These calculated values have been blurred a little, so none is exact

| Crystal | Space group | System | Method | Remark | Result |
|---|---|---|---|---|---|
| alpha-Al2O3 | R-3c | complex of a Ge dopant on an Al site and a Mg dopant on an Al site | approximate HSE06 hybrid DFT | - | E(0/2−) - E_VBM 6.03 eV |
| hafnon (HfSiO4) | - | complex of an Al dopant on a Si site and the O vacancy | approximate HSE06 hybrid DFT | - | E(0/1−) - E_VBM 4.1 eV |
| α-quartz SiO2 | P3_221 | complex of a C dopant on an O site and a S dopant on an O site | approximate HSE06 hybrid DFT | C_O–S_O(-1) has rearranged away from the named sites | E(0/1−) - E_VBM 4.89 eV |
| MgO | Fm-3m | N on O's site next to N on O's site | approximate HSE06 hybrid DFT | - | E(3+/2+) - E_VBM 1.36 eV |
| zinc-blende InP | - | complex of a C dopant on a P site and a Mg dopant on an In site | approximate HSE06 hybrid DFT | - | E(1−/2−) - E_VBM 0.47 eV |
| monoclinic HfO2 | P21/c | Nb on Hf's site next to S on O's site | approximate HSE06 hybrid DFT | a level of Nb_Hf–S_O may be missing | E(0/1−) - E_VBM 4.61 eV |
| wurtzite GaN | P6_3mc | complex of a S dopant on a N site and the N self-interstitial | approximate HSE06 hybrid DFT | - | E(1+/0) - E_VBM 0.79 eV |
| Cu2O | Pn-3m | interstitial H | approximate HSE06 hybrid DFT | the host may rearrange around H_i(-1) | E(0/1−) - E_VBM 1.19 eV |
| InGaZnO4 | P2/m | complex of a Hf dopant on an In site and the Zn vacancy, an ordered alloy | approximate HSE06 hybrid DFT | the host may rearrange around Hf_In–v_Zn(+2); a lower state of Hf_In–v_Zn(+2) may be missing; the host may rearrange around Hf_In–v_Zn(+1) | E(2+/1+) - E_VBM 0.16 eV |
| rhombohedral LaAlO3 | R-3c | N on O's site next to a vacancy of Al | approximate HSE06 hybrid DFT | - | E(2+/1+) - E_VBM 0.99 eV |
| HfZrO4 | Pc | complex of a N dopant on an O site and an Y dopant on a Zr site, an ordered alloy | approximate HSE06 hybrid DFT | - | E(1+/0) - E_VBM 1.88 eV |
| β-Ga2O3 | C2/m | complex of a Li dopant on a Ga site and a Zn dopant on a Ga site | approximate HSE06 hybrid DFT | - | E(1−/2−) - E_VBM 2.12 eV |
| hexagonal GeO2 | - | complex of a Si dopant on a Ge site and a H interstitial defect | approximate HSE06 hybrid DFT | the host may rearrange around Si_Ge–H_i(-1) | E(1+/1−) - E_VBM 4.38 eV |
| diamond-cubic Ge | Fd-3m | In-vacancy complex | approximate HSE06 hybrid DFT | - | E(0/1−) - E_VBM 0.14 eV |
| 2H-WSe2 | P6_3/mmc | complex of the W vacancy and a H interstitial defect | approximate HSE06 hybrid DFT | - | E(1−/2−) - E_VBM 0.83 eV |
| bixbyite In2O3 | Ia-3 | complex of the In vacancy and a H interstitial defect | approximate HSE06 hybrid DFT | the host may rearrange around v_In–H_i(+1) | E(1+/2−) - E_VBM 1.09 eV |